Q: What does ML-r2SCAN give for CuIn₃Mg₃Pd₂ (#189)?
A: The B/G is 2.35.

Q: What does ML-r2SCAN+U give for CaMnO₇P₂ (#2)?
A: The B/G is 2.01.

Q: What does ML-r2SCAN+rVV10 give for Cl₄H₁₆N₂PbSi₆ (#14)?
A: The B/G is 2.17.

Task: estimate the ML-r2SCAN result for BaLa12Ti7In11Ir7 (P1).
Answer: B/G 2.35